{"formula": "a-Si–Mg–P–O (22.6 at.% Si, 10.9 at.% Mg, 2.9 at.% P and 63.5 at.% O)", "xc": "ML-r2SCAN with HSE06's shift", "remark": "a learned potential made the glass; this method failed a lab check", "estimated E_Tauc [eV]": 6.50}